Surrogate-model predictions

VIr3 (100) [Pm-3m] on top of Ti3AlN (100) [Pm-3m] was studied in ML-r2SCAN+rVV10, where its work of separation W_sep equals 5.08 J/m^2. Cmcm Pd3S(110) on Pm-3m NdCd(110) was studied in ML-r2SCAN+rVV10, where its work of separation W_sep equals 3.38 J/m^2.